This document contains no calculations or measurements, only machine-learned estimates of what each named method would give. Some random noise has been added.

The ML-predicted HSE06 number for the binding energy (drop in energy from two distant neutral defects to one neutral pair) of a pair of adjacent defects in Si comprising one Ru atom in place of a host Si atom and Sc on a host lattice site is about 1.7 eV.
The short answer is that the ML-predicted HSE06 interstitial binding energy (relative to the existing neutral cluster and a distant neutral interstitial, positive if bound) for an interstitial Nb atom added to a single PV defect in germanium is 3.4 eV.
The predicted binding energy (drop in energy from two distant neutral defects to one neutral pair) for a single Al interstitial in the first coordination shell of O occupying one Ge site in SiGe, using ML-predicted HSE06, is 3.5 eV.
In this work, the pair stabilization energy (energy saved by combining two neutral defects into a neutral complex) for W on a host lattice site and a single Ta interstitial side by side in Si (Fd-3m) at the ML-predicted HSE06 level is 2.11 eV.
Note that the ML-predicted HSE06 binding energy of the added interstitial for an interstitial Cu atom bound to a vacancy with one In on neighbouring lattice sites in Ge (Fd-3m) (remark: all defects neutral) is 2.6 eV.
System: Se occupying one Ge site and vanadium on a host lattice site in adjacent positions in the germanium lattice; functional: ML-predicted HSE06; binding energy (cost of moving the two defects far apart, all species neutral): 1.5 eV.
What does ML-predicted HSE06 give for the trapping energy (energy released when the neutral cluster binds one more neutral interstitial) of germanium containing one Nb atom in an interstitial position attached to a dopant-vacancy complex of composition S3V? 2.23 eV.
The ML-predicted HSE06 binding energy of the added interstitial for a single Mn interstitial attached to a vacancy with one Mg on neighbouring lattice sites in germanium (remark: all defects neutral) is about 2.7 eV.
For the vacancy-dopant cluster binding energy (amount by which the neutral cluster lies below all its isolated neutral parts) for a dopant-vacancy complex of composition Se2V in Si (Fd-3m), the ML-predicted HSE06 value is about 5.6 eV.
Result for Si on the Ge sublattice and N at an interstitial site on neighbouring sites in Ge (Fd-3m), ML-predicted HSE06 level, binding energy (drop in energy from two distant neutral defects to one neutral pair): 0.97 eV.
We consider Bi at a site normally held by Si as a nearest neighbour of an extra Cu atom between lattice sites in SiGe, ordered as zinc blende (the real alloy is random), for which the ML-predicted HSE06 binding energy (energy released when two neutral defects form a neutral pair) is 0.1 eV.
The interstitial detachment energy (cost of moving the added interstitial far from the cluster, all species neutral) that ML-predicted HSE06 assigns to the complex formed when one Cr atom in an interstitial position joins the vacancy-centred ZnV cluster in germanium is about 2.6 eV.
Entry for Si containing interstitial Pt attached to a cluster of three B substituted next to a vacancy: ML-predicted HSE06 trap binding energy (last interstitial only, all species neutral, positive if trapped) = 4.1 eV.
Here the pairing energy (isolated neutral defects minus neutral pair, positive if bound) for the first-neighbour pair formed by the N_Si substitutional defect and an interstitial Zn atom in SiGe is given by ML-predicted HSE06 as about 2.2 eV.
Turning to the first-neighbour pair formed by substitutional Hf on the Si site and the Au-on-Si substitution in SiGe, ordered as zinc blende (the real alloy is random) (remark: all defects neutral), the ML-predicted HSE06 defect-pair binding energy amounts to 0.81 eV.
The incremental interstitial binding energy obtained with ML-predicted HSE06 for Si containing interstitial Pd attached to a cluster of two Sb substituted next to a vacancy (remark: all defects neutral) is 3.0 eV.
Checked the ML-predicted HSE06 capture energy (drop in energy on adding one neutral interstitial to the neutral cluster) for one Cr atom in an interstitial position trapped by a vacancy whose nearest neighbours include three B in germanium and got 3.90 eV.
